Estimates for ideal, clean interfaces

When the hexagonal LaZn₅(0001)/bcc Mo(111) interface is calculated with surrogate r2SCAN+rVV10, the work of separation is 3.41 J/m2. We ran surrogate r2SCAN+rVV10 on the TiSi₂(111) [Fddd]/L10 NbIr(101) interface and found that its work of separation is 3.85 J/m2. When the cubic LaB₆(111)/orthorhombic CsCuO(010) interface is calculated with surrogate r2SCAN+rVV10 (remark: this method failed a lab check: work of separation), the work of separation is 0.98 J/m2. When P6422 TaSi2(10-10) on R-3m Ba3Nb2O8(01-12) is calculated with surrogate r2SCAN+rVV10 (remark: this method failed a lab check: work of separation), the work of separation is 1.28 J/m2. When the cubic CdSe(110)/trigonal SrZn₂P₂(0001) interface is calculated with surrogate r2SCAN+rVV10, the work of separation is 0.52 J/m2. When the tetragonal Ti₂N(110)/scheelite-type HfGeO₄(112) interface is calculated with surrogate r2SCAN+rVV10 (remark: this method failed a lab check: work of separation), the work of separation is 3.61 J/m2. We ran surrogate r2SCAN+rVV10 on the L21 Co₂FeAl(110)/trigonal GeO₂(10-10) interface (remark: this method failed a lab check: work of separation) and found that its work of separation is 2.64 J/m2. We ran surrogate r2SCAN+rVV10 on the hexagonal Co(0001)/orthorhombic RuGa₂(111) interface (remark: this method failed a lab check: work of separation) and found that its work of separation is 2.79 J/m2. When P-31c Ti3O(0001) on Cmce Ga(100) is calculated with surrogate r2SCAN+rVV10, the work of separation is 3.43 J/m2. We ran surrogate r2SCAN+rVV10 on the fcc Pt(111)/rhombohedral IrF₃(0001) interface (remark: this method failed a lab check: work of separation) and found that its work of separation is 1.92 J/m2. When Cd(0001) in contact with Mo₂C(101) is calculated with surrogate r2SCAN+rVV10 (remark: this method has passed no lab check, and failed one on pairs that react), the work of separation is 2.2 J/m2. When P-6m2 WC(10-10) on R-3m KTbS2(0001) is calculated with surrogate r2SCAN+rVV10 (remark: this method failed a lab check: work of separation), the work of separation is 0.42 J/m2. When the hexagonal WSe₂(0001)/trigonal SiO₂(10-10) interface is calculated with surrogate r2SCAN+rVV10, the work of separation is 0.37 J/m2. We ran surrogate r2SCAN+rVV10 on the cubic ZnAl₂O₄(110)/cubic InSb(110) interface and found that its work of separation is 0.6 J/m2. We ran surrogate r2SCAN+rVV10 on the rhombohedral MgPdF₆(01-12)/trigonal BaSb₂O₆(10-11) interface and found that its work of separation is 0.74 J/m2. We ran surrogate r2SCAN+rVV10 on the hexagonal TaS₂(0001)/hexagonal Nb₃S₄(11-20) interface and found that its work of separation is 0.52 J/m2. We ran surrogate r2SCAN+rVV10 on the tetragonal Ir₃Si(001)/cubic SrN₂O₆(100) interface (remark: this method failed a lab check: work of separation) and found that its work of separation is 1.8 J/m2. When the tetragonal ZnSiAs₂(110)/cubic ErNiSb(110) interface is calculated with surrogate r2SCAN+rVV10, the work of separation is 1.54 J/m2. We ran surrogate r2SCAN+rVV10 on the TaN(11-20) [P-62m]/B2 TbMg(110) interface and found that its work of separation is 3.08 J/m2. When P-1 HfZrO4(110) [baddeleyite (110)] on P-3m1 HfS2(0001) is calculated with surrogate r2SCAN+rVV10, the work of separation is 0.49 J/m2. We ran surrogate r2SCAN+rVV10 on R-3m Y2C(0001) on R-3m Ti8C5(01-12) and found that its work of separation is 2.36 J/m2. We ran surrogate r2SCAN+rVV10 on the CsCl-type SmRh(100)/orthorhombic BaAg₂(011) interface and found that its work of separation is 2.06 J/m2. We ran surrogate r2SCAN+rVV10 on the hexagonal InGaO₃(10-10)/orthorhombic RuSb₂(010) interface and found that its work of separation is 0.81 J/m2. We ran surrogate r2SCAN+rVV10 on TiN(001) in contact with NbC(001) (remark: this method has passed no lab check, and failed one on pairs that react) and found that its work of separation is 1.32 J/m2.